# Approximate values from a learned model for materials that may not exist

Formula	Space group	Functional	Electron effective mass [m₀]
Cs3Mg3BeH11	Cc	ML-DFT (r2SCAN)	0.64
RhRuTaO6	P42nm, tetragonal	ML-DFT (r2SCAN)	3.2